Predictions of a model fitted to DFT for known or invented materials (not first-principles results):

Formula  Symmetry  Case  Theory  Barrier height for migration [eV]
MgCN2  R-3m  vacancy-mediated Mg self-diffusion, ion charge: 2, path: the easiest  ML-r2SCAN on a learned potential's paths  1.27
LiMgZnPS  P3m1  P hopping between interstitial positions, ion charge: 1, path: the easiest  ML-HSE06 on a learned potential's paths  0.60
AlTaO4  P2/c  vacancy-mediated O self-diffusion, ion charge: -2, path: the easiest  ML-r2SCAN on a learned potential's paths  1.46
SrCd3Se4  P-43m  Se hopping between interstitial positions, path: the easiest  ML-r2SCAN+rVV10 on a learned potential's paths  0.34
Y5SiS4  I4/m  vacancy-mediated S self-diffusion, path: the easiest  ML-r2SCAN on a learned potential's paths  2.72
C6H8N10O10  P-1  vacancy-mediated N self-diffusion, ion charge: 3, path: the easiest  ML-r2SCAN on a learned potential's paths  1.05
V2Pd8Au  C2/m  Au migration by the interstitial mechanism, path: the easiest  ML-r2SCAN on a learned potential's paths  0.43
Sn8RhAs7  F-43m  Sn migration by the interstitial mechanism, charge: 3, path: the easiest  ML-r2SCAN on a learned potential's paths  0.54
ZrScTi2ZnGaO10  P3m1  Ga migration by the interstitial mechanism, charge: 2, path: the easiest  ML-r2SCAN on a learned potential's paths  1.14
Mg2SiO4  P1  vacancy-mediated Mg self-diffusion, ion charge: 2, path: the easiest  ML-HSE06 on a learned potential's paths  0.84
YTaO4  P2/c  vacancy-mediated O self-diffusion, ion charge: -2, path: the easiest  ML-HSE06 on a learned potential's paths  0.95
Pb5Hf4ZrO15  R-3  vacancy-mediated Zr self-diffusion, ion charge: 2, path: the easiest  ML-r2SCAN on a learned potential's paths  3.37
LaPaO4  R-3m  La migration by the vacancy mechanism, charge: 2, path: the easiest  ML-r2SCAN on a learned potential's paths  2.89
ZrCo2In  Pmma  vacancy-mediated Co self-diffusion, path: the easiest  ML-r2SCAN on a learned potential's paths  1.37
K2Na3P3O10  C2/c  vacancy-mediated Na self-diffusion, ion charge: 3, path: the easiest  ML-r2SCAN on a learned potential's paths  0.62
BaTa2O6  P42/mmc  vacancy-mediated O self-diffusion, ion charge: -2, path: the easiest  ML-r2SCAN on a learned potential's paths  0.73
ordered In0.4Al0.6N  P63mc  In hopping between interstitial positions, ion charge: 2, path: the easiest  ML-r2SCAN on a learned potential's paths  0.78
zinc blende ZnO  -  Zn hopping between interstitial positions, ion charge: 2, path: the easiest  ML-r2SCAN on a learned potential's paths  0.43
Sb2Te3  Pnma  Te migration by the vacancy mechanism, charge: -2, path: the easiest  ML-r2SCAN+rVV10 on a learned potential's paths  0.58
LaMgNi2  Amm2  Ni hopping between interstitial positions, path: the easiest  ML-r2SCAN on a learned potential's paths  0.41
Ac2S3  Pnma  vacancy-mediated S self-diffusion, ion charge: -2, path: the easiest  ML-HSE06 on a learned potential's paths  0.83
SrAu2Zn5  Immm  Au hopping between interstitial positions, path: the easiest  ML-r2SCAN on a learned potential's paths  0.35
Hg5Re2O10  P21/c  vacancy-mediated Re self-diffusion, ion charge: 2, path: the easiest  ML-r2SCAN on a learned potential's paths  2.19
Ba2Te5O9  P4/mmm  vacancy-mediated O self-diffusion, path: the easiest  ML-r2SCAN on a learned potential's paths  0.51